Machine-learning estimates, not calculations

monoclinic Ga2O3, Te_O-Cu_i complex | estimated HSE06 (remark: shallow levels aren't counted) | transition level (+/-) above Ev: 4.07 eV